These calculated values have been blurred a little, so none is exact

compound & space group & case & method & result \\
\hline
polar orthorhombic HfO2 & - & nearest-neighbour pair of Zr occupying one Hf site and the Sr_Hf substitutional defect & approximate HSE06 & thermodynamic 0/-2 level above the valence band 0.61 eV \\
C & Fd-3m & S in place of one C atom next to a C_i interstitial & approximate HSE06 & transition level above valence band (+2/+1) 0.14 eV \\